Estimates for ideal, clean interfaces

According to estimated r²SCAN+rVV10, tetragonal Nb5Te4(110) covered by C15 YPt2(110) has an ideal work of separation of 1.72 J/m².